ML-r2SCAN+rVV10 gives Cu3S2O6Cl2 in bilayer form (remark: this method failed a lab check) a work of separation W_sep of 0.252 J/m².
ML-r2SCAN+rVV10 predicts that Zr2S in bilayer form (remark: this method failed a lab check) has a work of separation W_sep of 0.441 J/m².
ML-r2SCAN+rVV10 gives PdTcS4 in bilayer form (remark: this method failed a lab check) a work of separation W_sep of 0.375 J/m².
ML-r2SCAN+rVV10 predicts that CdInGaSe4 in bilayer form (remark: this method failed a lab check) has a work of separation W_sep of 0.272 J/m².
ML-r2SCAN+rVV10 gives Pt2AsTe2 in bilayer form (remark: this method failed a lab check) a work of separation W_sep of 0.457 J/m².
ML-r2SCAN+rVV10 gives CuInS2Se6 in bilayer form (remark: this method failed a lab check) a work of separation W_sep of 0.292 J/m².
ML-r2SCAN+rVV10 gives PdSSe in bilayer form (remark: this method failed a lab check) a work of separation W_sep of 0.408 J/m².
ML-r2SCAN+rVV10 gives bilayer NiGa2S4 (remark: this method failed a lab check) a work of separation W_sep of 0.271 J/m².
ML-r2SCAN+rVV10 gives Nb3RhSe8 in bilayer form (remark: this method failed a lab check) a work of separation W_sep of 0.356 J/m².
ML-r2SCAN+rVV10 predicts that bilayer WAg2Se4 (remark: this method failed a lab check) has a work of separation W_sep of 0.280 J/m².
ML-r2SCAN+rVV10 gives bilayer Ta2NiTe6 (remark: this method failed a lab check) a work of separation W_sep of 0.350 J/m².
ML-r2SCAN+rVV10 predicts that ReGeS4 in bilayer form (remark: this method failed a lab check) has a work of separation W_sep of 0.310 J/m².
ML-r2SCAN+rVV10 gives TaIrSe4 in bilayer form (remark: this method failed a lab check) a work of separation W_sep of 0.340 J/m².
ML-r2SCAN+rVV10 predicts that CrAgAs2S6 in bilayer form (remark: this method failed a lab check) has a work of separation W_sep of 0.281 J/m².
ML-r2SCAN+rVV10 predicts that V3GaS6 in bilayer form (remark: this method failed a lab check) has a work of separation W_sep of 0.339 J/m².
ML-r2SCAN+rVV10 gives CdSb2O4 in bilayer form (remark: this method failed a lab check) a work of separation W_sep of 0.388 J/m².